Neural-network predictions for real and hypothetical materials

ML-DFT (r2SCAN) run on Ca3La2N4 (C2/m, monoclinic) finished: shear modulus = 33.0 GPa
ML-DFT (PBEsol) run on ScNbSnC (P63mc, hexagonal), (11-20) surface plane finished: WF = 3.49 eV
ML-DFT (r2SCAN) run on BaMgGe (Pnma, orthorhombic) (remark: without LO-TO splitting) finished: highest optical phonon frequency at Γ = 234 cm^-1
ML-r2SCAN with HSE06 band edges run on MnB on AlAs(110) (remark: this method failed a lab check) finished: Schottky barrier Φn = 0.71 eV